These notes report only estimates from a machine-learned model of what the named methods would give, not calculations or measurements. Some random noise has been added.

What does estimated HSE06 give for the association energy (energy released on pairing, with all species neutral) of an interstitial Co atom paired with a substitutional Ba atom at nearest-neighbour distance in Ge (Fd-3m)? 2.1 eV.
The estimated HSE06 value of the defect binding energy (pair and separate parts all uncharged, positive means bound) for the Mg-on-Ge substitution next to an interstitial Li atom in germanium is 1.2 eV.
For reference, the estimated HSE06 cluster binding energy (isolated neutral vacancy and dopants minus the neutral cluster) for a vacancy whose nearest neighbours include two Be and one Ge in silicon is about 3.7 eV.
Note that the estimated HSE06 defect-pair binding energy (all species neutral, positive for attraction) for a single Sc interstitial adjacent to In at a site normally held by Ge in SiGe, ordered as zinc blende (the real alloy is random) is 1.63 eV.
